Y3Sc18Te10Pd6Se12 (No. 160) | ML-r²SCAN | imaginary part of the interband dielectric function at 1.5 eV 8
Zn6MgCa (No. 123) | ML-r²SCAN | imaginary part of the interband dielectric function at 1.5 eV 23
Cu8AuSe6 (No. 148) | ML-r²SCAN | imaginary part of the interband dielectric function at 1.5 eV 5.3
Y2PdCu3Zn4 (P-4m2) | ML-r²SCAN | imaginary part of the interband dielectric function at 1.5 eV 15
Lu8In4Co3B4Ir (No. 35) | ML-r²SCAN | imaginary part of the interband dielectric function at 1.5 eV 23
TiAl4Cu5NiW (Pmmn) | ML-r²SCAN | imaginary part of the interband dielectric function at 1.5 eV 27
In2Rh3Ba (No. 191) | ML-r²SCAN | imaginary part of the interband dielectric function at 1.5 eV 21
SrCaGe2In4 (No. 166) | ML-r²SCAN | imaginary part of the interband dielectric function at 1.5 eV 29